Values estimated by a neural network for possibly hypothetical materials (not calculations).

When Si-Ba-O-N glass (cation ratio Si:Ba = 79:21, N/(N+O) = 0.18) is calculated with ML-r²SCAN+rVV10 (remark: a learned potential made the glass), the mass density is 3.27 g/cm3. When Si-B-La-Al-O-N glass (cation ratio Si:B:La:Al = 79:10:7:4, N/(N+O) = 0.38) is calculated with ML-r²SCAN+rVV10 (remark: a learned potential made the glass), the mass density is 2.90 g/cm3. When As–S glass (55 at.% As and 45 at.% S) is calculated with ML-r²SCAN+rVV10 (remark: a learned potential made the glass), the mass density is 3.49 g/cm3. When Ga–Si–Se glass (12 at.% Ga, 13 at.% Si and 75 at.% Se) is calculated with ML-r²SCAN+rVV10 (remark: a learned potential made the glass), the mass density is 4.00 g/cm3.